Au (001) on a La-terminated La$_{2}$SiO$_{5}$ (010) substrate by ML-r2SCAN+rVV10 with HSE06 band edges => electron barrier 3.25 eV
CoAl (110) on a rutile-type TiO$_{2}$ (100) substrate by ML-r2SCAN+rVV10 with HSE06 band edges => electron barrier 0.34 eV
Ir(111) on CaMoO4(001) (scheelite structure) by ML-r2SCAN+rVV10 with HSE06 band edges => electron barrier 1.01 eV
Pt(111) on ZnO(10−10) (wurtzite structure) by ML-r2SCAN+rVV10 with HSE06 band edges => electron barrier 0.72 eV
Re (0001) on a tetragonal zirconia-type HfO$_{2}$ (001) substrate by ML-r2SCAN+rVV10 with HSE06 band edges => electron barrier 2.01 eV
CuZn (110) on a Sc$_{2}$Si$_{2}$O$_{7}$ (110) substrate by ML-r2SCAN+rVV10 with HSE06 band edges => electron barrier 1.94 eV
Cd(0001) on Si2N2O(010) (sinoite structure) by ML-r2SCAN+rVV10 with HSE06 band edges => electron barrier 4.14 eV
W (110) on an YVO$_{4}$ (100) substrate by ML-r2SCAN+rVV10 with HSE06 band edges => electron barrier 0.39 eV